Predictions of a model fitted to DFT for real and hypothetical materials (not calculations)

When Ga7C (P-43m) is calculated with ML-r²SCAN (remark: without LO-TO splitting), the ω_max(Γ) is 558 cm-1.
When BaBiAuTe3 (P21/m) is calculated with ML-r2SCAN+rVV10, the predicted band-gap energy is 0.66 eV.
We ran ML-r²SCAN on the (21-31) surface plane of Ca2BiGaO6 (R3) (from the bulk band edges) and found that its ionization potential (IP) is 6.39 eV.
We ran ML-PBEsol on MgAuZn (P-62m) and found that its bulk modulus B is 91 GPa.
When Fm-3m Au(100) on P-3m1 HfS2(0001) is calculated with ML-r2SCAN+rVV10 (remark: this method failed a lab check), the work of separation W_sep is 0.67 J m-2.
We ran ML-r2SCAN+rVV10 on AgBi5Ta4O18 (Cm) and found that its formation energy per atom is -2.25 eV/atom.
When MnGa2F6 (Imma) is calculated with ML-r2SCAN+U, the modulus of rigidity (G) is 20.1 GPa.
When Sc3Ti on amorphous HfO2 is calculated with ML-r²SCAN (remark: a learned potential made the glass), the rigid work of separation is 4.35 J m-2.